Surrogate-model predictions for materials that may not exist (not simulated directly):

Y₆Be₄Ge₈O₂₉ [P1] by ML-DFT-r2SCAN => VB1–VB2 splitting 0.009 eV
C12H11Br2HgNS3 [P-1] by ML-r2SCAN+rVV10 => VB1–VB2 splitting 0.021 eV
Ge4TeS3 [P-1] by ML-r2SCAN+rVV10 => VB1–VB2 splitting 0.312 eV
Ce2N2Se [P-3m1] by ML-DFT-r2SCAN => VB1–VB2 splitting 0.090 eV
RaSiTeO₆ [P6̄c2] by ML-DFT-r2SCAN => VB1–VB2 splitting 0.015 eV
Ca2MgN2 [Ibam] by ML-DFT-r2SCAN => VB1–VB2 splitting 0.227 eV
YCuMgSe₃ [Cmcm] by ML-DFT-r2SCAN => VB1–VB2 splitting 0.010 eV
Rb₂LiSbS₄ [I4̄2m] by ML-r2SCAN+rVV10 => VB1–VB2 splitting 0.005 eV
DyBS₃ [Pna2₁] by ML-DFT-r2SCAN => VB1–VB2 splitting 0.000 eV
NaLiY₆Br₄O₈ [Amm2] by ML-DFT-r2SCAN => VB1–VB2 splitting 0.010 eV
PrMgSbO [P4/nmm] by ML-DFT-r2SCAN => VB1–VB2 splitting 0.000 eV
Tb2Ti2O7 [C2/m] by ML-DFT-r2SCAN => VB1–VB2 splitting 0.165 eV
LiNbSe2 [P63/mmc] by ML-DFT-r2SCAN => VB1–VB2 splitting 0.515 eV
MgHClO [R3̄m] by ML-DFT-r2SCAN => VB1–VB2 splitting 0.000 eV
CsSiOP [Pca2₁] by ML-DFT-r2SCAN => VB1–VB2 splitting 0.007 eV
ZnGa2SiSb4 [I-42m] by ML-r2SCAN+rVV10 => VB1–VB2 splitting 0.000 eV
Rb2Pb(OH)6 [R-3] by ML-DFT-r2SCAN => VB1–VB2 splitting 0.008 eV
BaHgMgP₂ [Cmc2₁] by ML-r2SCAN+rVV10 => VB1–VB2 splitting 0.050 eV
Na₄Au₂BiGe [Amm2] by ML-r2SCAN+rVV10 => VB1–VB2 splitting 0.131 eV
Li₅AtBr₂Cl₂ [C2/m] by ML-r2SCAN+rVV10 => VB1–VB2 splitting 0.165 eV
Zr₃SnO₄F₆ [Fm3̄m] by ML-DFT-r2SCAN => VB1–VB2 splitting 2.194 eV
VIO₅ [P2₁] by ML-DFT-r2SCAN => VB1–VB2 splitting 0.030 eV
LiZnSi₉Br₃Cl₂₄ [Fmm2] by ML-r2SCAN+rVV10 => VB1–VB2 splitting 0.009 eV
Sr₃CaPa₂O₉ [Cm] by ML-DFT-r2SCAN => VB1–VB2 splitting 0.118 eV